Machine-learning estimates, not calculations

Compound & Theory & Remark & Result \\
\hline
tetragonal InGaAs$_{2}$ (112) [zincblende (110)] with a Cu3Au-type PaIr$_{3}$ (110) overlayer & ML-estimated r2SCAN+rVV10 & this method failed a lab check: work of separation & work of separation per unit area 3.34 J/m^2 \\
Pm-3m SrMg(111) on C2/m MnPS3(001) & ML-estimated r2SCAN+rVV10 & this method failed a lab check: work of separation & work of separation per unit area 1.14 J/m^2 \\
hexagonal KSnAs (10$\bar{1}$0) with a monoclinic SrBi$_{2}$O$_{4}$ (100) overlayer & ML-estimated r2SCAN+rVV10 & - & work of separation per unit area 0.34 J/m^2 \\
α-Cr$_{2}$O$_{3}$ (01$\bar{1}$2) with an orthorhombic Mo$_{2}$C (010) overlayer & ML-estimated r2SCAN+rVV10 & this method failed a lab check: work of separation & work of separation per unit area 2.8 J/m^2 \\
chalcopyrite MgGeP$_{2}$ (110) with a tetragonal Mn$_{2}$Au (103) overlayer & ML-estimated r2SCAN+rVV10 & this method failed a lab check: work of separation & work of separation per unit area 1.98 J/m^2 \\
hexagonal Cd (10$\bar{1}$1) with a cubic LaMg (100) overlayer & ML-estimated r2SCAN+rVV10 & - & work of separation per unit area 1.98 J/m^2 \\
hexagonal ZrB$_{2}$ (10$\bar{1}$1) with a fcc Cu (100) overlayer & ML-estimated r2SCAN+rVV10 & - & work of separation per unit area 3.26 J/m^2 \\
tetragonal BaTiO$_{3}$ (100) with a trigonal Ho$_{2}$O$_{2}$Se (0001) overlayer & ML-estimated r2SCAN+rVV10 & - & work of separation per unit area 1.61 J/m^2 \\
Mg(0001) on SrO(001) (rock salt structure) & ML-estimated r2SCAN+rVV10 & this method failed a lab check: a work of adhesion's change between two substrates & interface separation energy 0.6 J/m^2 \\
P63mc InN(0001)A on F-43m BAs(111)B & ML-estimated r2SCAN+rVV10 & - & work of separation per unit area 4.45 J/m^2 \\
tetragonal ZrS (001) with a η′-Cu$_{6}$Sn$_{5}$ (001) overlayer & ML-estimated r2SCAN+rVV10 & - & work of separation per unit area 0.75 J/m^2 \\
monoclinic Co$_{2}$Al$_{9}$ (001) with a tetragonal Y$_{2}$BiO$_{2}$ (001) overlayer & ML-estimated r2SCAN+rVV10 & - & work of separation per unit area 2.27 J/m^2 \\
TiSi$_{2}$ (001) (Cmcm) with an orthorhombic CaAg (001) overlayer & ML-estimated r2SCAN+rVV10 & - & work of separation per unit area 1.69 J/m^2 \\
Pnma PtGe(001) on Pnma Sr2Si(001) & ML-estimated r2SCAN+rVV10 & this method failed a lab check: work of separation & work of separation per unit area 1.83 J/m^2 \\
rhombohedral LaCuO$_{2}$ (01$\bar{1}$2) with a tetragonal Ba$_{2}$ZnN$_{2}$ (001) overlayer & ML-estimated r2SCAN+rVV10 & - & work of separation per unit area 0.73 J/m^2 \\
hexagonal Cd (10$\bar{1}$1) with a cubic LaRu$_{2}$ (100) overlayer & ML-estimated r2SCAN+rVV10 & - & work of separation per unit area 2.39 J/m^2 \\
tetragonal CaHCl (001) with an orthorhombic LaYO$_{3}$ (100) overlayer & ML-estimated r2SCAN+rVV10 & - & work of separation per unit area 0.39 J/m^2 \\
scheelite CaWO$_{4}$ (112) with a hexagonal Pt$_{2}$B (0001) overlayer & ML-estimated r2SCAN+rVV10 & this method failed a lab check: work of separation & work of separation per unit area 0.77 J/m^2 \\
cubic CuI (110) with an orthorhombic BaCeO$_{3}$ (001) overlayer & ML-estimated r2SCAN+rVV10 & - & work of separation per unit area 0.87 J/m^2 \\
monoclinic HgCdO$_{2}$ (100) with a hexagonal ZnO (10$\bar{1}$0) overlayer & ML-estimated r2SCAN+rVV10 & - & work of separation per unit area 0.94 J/m^2 \\
orthorhombic PtSi (011) with an orthorhombic Y$_{3}$Ge$_{5}$ (010) overlayer & ML-estimated r2SCAN+rVV10 & - & work of separation per unit area 1.83 J/m^2 \\
hexagonal Cr$_{2}$AlC (0001) with a CaCu5-type ThIr$_{5}$ (10$\bar{1}$0) overlayer & ML-estimated r2SCAN+rVV10 & - & work of separation per unit area 5.07 J/m^2 \\
tetragonal ZnSnAs$_{2}$ (110) with a delafossite CuCrO$_{2}$ (01$\bar{1}$2) overlayer & ML-estimated r2SCAN+rVV10 & - & work of separation per unit area 0.68 J/m^2 \\
P-3m1 Tm2O2S(0001) on F-43m ZnS(111)B & ML-estimated r2SCAN+rVV10 & - & work of separation per unit area 0.61 J/m^2 \\